Machine-learning estimates, not calculations

Crystal  Space group  Case  Theory  Remark  Result
wurtzite GaN  P63mc  C atom at an interstitial site beside substitutional Nb on the Ga sublattice  ML-estimated HSE06  shallow levels aren't counted  +2/+1 ionization level above the VBM 1.59 eV
β-Ga2O3  -  K on Ga's site next to a vacancy of Ga  ML-HSE06  shallow levels aren't counted  transition level above valence band (+1/0) 1.52 eV
monoclinic HfO2  -  complex of a C_O substitution and a cobalt interstitial  estimated HSE06  shallow levels aren't counted  transition level above valence band (+5/+3) 2.21 eV
α-quartz SiO2  -  H interstitial paired with an extra Na atom between lattice sites at nearest-neighbour distance  ML-predicted HSE06  shallow levels aren't counted  transition level for +2/0 relative to the VBM 3.68 eV